Estimates from a network trained on simulations for known or invented materials (not first-principles results).

Rb2GeSi6O15 (Cc)
functional: ML-r²SCAN
hole effective mass mh*: 9 m_0

Zr2BaF10 (C2/c)
functional: ML-r²SCAN
hole effective mass mh*: 25 m_0